crystal  symmetry  theory  remark  result
MgI$_2$(0001)/CaF$_2$(111) heterojunction  -  ML-r2SCAN+rVV10 with HSE06 band edges  -  valence offset (film less substrate) 2.9 eV
amorphous Si44La27Ti15Au14 oxide  -  ML-r2SCAN+rVV10  a learned potential made the glass  formation energy -3.1 eV/atom
amorphous titanium germanium silicon oxide (Ge/(Ti+Ge+Si) = 0.37, Si/(Ti+Ge+Si) = 0.23)  -  ML-r2SCAN+rVV10  a learned potential made the glass  formation energy -2.6 eV/atom
trigonal Br3 Cs1 K2  P$\bar{3}$m1  ML-r2SCAN+rVV10  -  hole mass 3 m_e
HfTi2Ni2N2As4  Pm  ML-r²SCAN  -  estimated band gap 0.0 eV
amorphous In0.8Mg0.2O1.4 on GaN  -  ML-r2SCAN with hybrid band edges  a learned potential made the glass; this method failed a lab check  electron barrier -1.4 eV
monoclinic Ca2 In1 N2  C2/m  ML-r²SCAN  -  resistivity at 300 K 53 μΩ cm
amorphous Si41B40Cu19 oxide  -  ML-r2SCAN+rVV10  a learned potential made the glass  density 2.5 g/cm³